# Properties predicted by machine learning for real and hypothetical materials

Calculations on SbAuGe (No. 198) with ML-r2SCAN meta-GGA yield a ρ(300 K) of 37 micro-ohm cm.
Calculations on Sr3Al4O9 (P-1) with ML-r2SCAN meta-GGA yield a K0 of 89 GPa.
Calculations on 68.4SiO2·17.1Y2O3·14.5Ta2O5 glass with an ML model of a learned potential yield a mass density ρm of 4.2 g/cm³.
With ML-r2SCAN meta-GGA, we obtain for W16C26Te44H14 glass (2.093 g/cm3) (remark: a learned potential made the glass) a static dielectric constant ε0 of 16.
With ML-r2SCAN+rVV10, we obtain for Cu2ScAs2O4Se2 (No. 139) a K0 of 76 GPa.
Calculations on the Co(0001)/1L PdSe2 contact with ML-r2SCAN+rVV10 yield an unrelaxed work of adhesion of 3.0 J/m².
Calculations on an aluminum-on-silicon substitution in Mg2Si2AsN3 (No. 5) (at the allowed chemical potentials that minimize its formation energy) with ML-r2SCAN with HSE06 band edges (remark: further charges may be stable) yield a formation energy for EF in the middle of the band gap of 0.7 eV.
Calculations on a (110)-oriented surface of ZrNi3 (No. 221) with ML-r2SCAN meta-GGA yield a vacuum work function of 4.1 eV.
With ML-r2SCAN+rVV10 with HSE06 band edges, we obtain for the ZrTe2/1L GeS contact (remark: this method failed a lab check) an n-SBH of 1.8 eV.
Calculations on 51.5Ta2O5·48.5TiO2 glass with ML-r2SCAN with HSE06's shift (remark: a learned potential made the glass; this method failed a lab check) yield an estimated Eg (Tauc) of 4.3 eV.
Calculations on FrLa11Fe3Te20 (No. 44) with ML-r2SCAN+rVV10 yield a hole effective mass mp* of 5 m_e.
With ML-PBEsol + spin-orbit coupling, we obtain for Hf4Zr3N (No. 182) a ρ(300 K) of 103 micro-ohm cm.